Surrogate-model predictions

Fe (110) [Im-3m] on a NiSi₃P₄ (102) [I-42m] substrate / ML-estimated r²SCAN+rVV10 (remark: this method failed a lab check: work of separation) / work of separation: 3.5 J/m²
TiC (100) [Fm-3m] on a Ti₂AlC (0001) [P6₃/mmc] substrate / ML-estimated r²SCAN+rVV10 / work of separation: 4.1 J/m²
Cr (111) [Im-3m] on a MoS₂ (0001) [R3m] substrate / ML-estimated r²SCAN+rVV10 (remark: this method failed a lab check: work of separation) / work of separation: 1.6 J/m²
P21/m Pt6Si5(001) on Fm-3m Pb(100) / ML-estimated r²SCAN+rVV10 / work of separation: 1.8 J/m²